Estimated by a model fitted to DFT

monoclinic hafnium(IV) oxide (No. 14), (W_Hf–C_Hf) defect complex by estimated HSE06 hybrid DFT => binding energy (positive if they attract) (C_Hf(-4) + W_Hf(-1) → C_Hf–W_Hf(-5)) 0.18 eV